Estimated by a model fitted to DFT

ZnGeO3(0001)/NaF(100) was studied in ML-r²SCAN+rVV10, where its work of separation equals 0.64 J/m².
Within ML-r²SCAN+rVV10, MgAu(100)/LiI(100) (remark: this method failed a lab check: work of separation) is found to have a work of separation of 0.45 J/m².
P63/mmc C(0001) on Fm-3m Na2Te(110) was studied in ML-r²SCAN+rVV10 (remark: this method failed a lab check: work of separation), where its work of separation equals 0.22 J/m².
Ba3SnO(100)/IrGe(001) was studied in ML-r²SCAN+rVV10, where its work of separation equals 2.01 J/m².
GaSb(110)/SnSe(010) (Cmcm) was studied in ML-r²SCAN+rVV10, where its work of separation equals 0.32 J/m².
Within ML-r²SCAN+rVV10, WS2(0001)/SrCN2(01-12) is found to have a work of separation of 0.38 J/m².
Within ML-r²SCAN+rVV10, Al(100)/YZn(100) is found to have a work of separation of 2.49 J/m².
Within ML-r²SCAN+rVV10, Ta3Al2C(110)/ZrTe2(0001) is found to have a work of separation of 1.17 J/m².
P63/mmc LiO(10-12) on Fm-3m SrS(100) was studied in ML-r²SCAN+rVV10, where its work of separation equals 0.98 J/m².
TiB(210) (FeB structure) covered by CuPd(110) was studied in ML-r²SCAN+rVV10 (remark: this method has passed no lab check, and failed one on pairs that react), where its work of separation equals 4.05 J/m².
I4/mcm CoSn2(100) on Pmmn Cu3Ge(001) was studied in ML-r²SCAN+rVV10, where its work of separation equals 1.67 J/m².
TaB2(10-12)/HfSiS(001) was studied in ML-r²SCAN+rVV10, where its work of separation equals 1.41 J/m².
Pm-3m ThRh3(110) on R-3m BaNiF6(11-20) was studied in ML-r²SCAN+rVV10 (remark: this method failed a lab check: work of separation), where its work of separation equals 3.64 J/m².
TiSi(110) (FeB structure) covered by NiAl(110) was studied in ML-r²SCAN+rVV10 (remark: this method has passed no lab check, and failed one on pairs that react), where its work of separation equals 2.71 J/m².
Within ML-r²SCAN+rVV10, TiO(20-1)/LiTl(100) is found to have a work of separation of 1.27 J/m².
NiTe2(0001)/Hf2Te(100) was studied in ML-r²SCAN+rVV10, where its work of separation equals 1.41 J/m².